| Formula | Space group | Method | Binding energy per atom relative to free atoms (SOC included) [eV atom⁻¹] |
|---|---|---|---|
| SrSc2ZnInAgTe6 | P21/c | ML-r²SCAN+rVV10 | 3.6 |
| AuGaSn | P42/mmc, #131 | ML-DFT-r2SCAN | 3.3 |
| Sb2TeI2 | R-3m | ML-r²SCAN+rVV10 | 2.2 |
| Gd2Ni3Si5 | Ibam, #72 | ML-DFT-r2SCAN | 5.2 |
| K2Pt(CN)4I2 | P21/c, #14 | ML-DFT-r2SCAN | 4.7 |
| TaMnB2 | Pnma, #62 | ML-DFT-r2SCAN | 6.5 |
| K3NbSe8 | P21/c | ML-r²SCAN+rVV10 | 3.4 |
| La3AgSiTe7 | P63, #173 | ML-r²SCAN+rVV10 | 4.3 |
| Y3AgZn3Si2 | P-62m | ML-DFT-r2SCAN | 3.8 |
| RbTiSbO4 | P21/m | ML-DFT-r2SCAN | 5.1 |
| ZrSnP3Au5 | Immm, #71 | ML-DFT-r2SCAN | 3.9 |
| TaCo9Ga2 | P4/mmm, #123 | ML-DFT-r2SCAN | 4.6 |
| Na4Y3SbTe8 | R-3m | ML-r²SCAN+rVV10 | 3.7 |
| GaP4Se6 | Cc, #9 | ML-r²SCAN+rVV10 | 3.1 |
| Al6Cd23Sb | R-3m, #166 | ML-DFT-r2SCAN | 1.7 |
| NaInGeSe4 | I-4, #82 | ML-r²SCAN+rVV10 | 3.2 |
| BaCa2Al2Sb4 | P4/mmm, #123 | ML-r²SCAN+rVV10 | 3.6 |
| Zr4MnC | Pnma, #62 | ML-DFT-r2SCAN | 5.9 |
| CsNbB2O6 | C2, #5 | ML-DFT-r2SCAN | 6.4 |
| Cd3Hf2TiO9 | P-3m1, #164 | ML-DFT-r2SCAN | 5.7 |
| WNi9Si2 | P4/mmm, #123 | ML-DFT-r2SCAN | 5.1 |
| Hf2TiRh | P4/mmm, #123 | ML-DFT-r2SCAN | 6.0 |
| Sm2Ir9Ag | P4/mmm | ML-DFT-r2SCAN | 6.0 |
| LiBiBr4 | P2/m, #10 | ML-r²SCAN+rVV10 | 2.5 |
| Ba2SnPbSe4 | P2/m, #10 | ML-r²SCAN+rVV10 | 3.9 |
| W2CoPt8 | C2/m | ML-DFT-r2SCAN | 5.8 |
| Zn3SnSb3 | R-3, #148 | ML-r²SCAN+rVV10 | 2.3 |
| LiPa8Tl16Ag7S32 | P2/m, #10 | ML-r²SCAN+rVV10 | 4.1 |
| Tb4ScInSn3Ge3 | P-62m, #189 | ML-r²SCAN+rVV10 | 4.5 |
| Ge8ZnTl2 | C2/m, #12 | ML-DFT-r2SCAN | 3.1 |
| PbS2 (lead(IV) sulfide) | I4/mcm, #140 | ML-r²SCAN+rVV10 | 3.0 |
| SrSnTe2 | Pmc21 | ML-r²SCAN+rVV10 | 3.5 |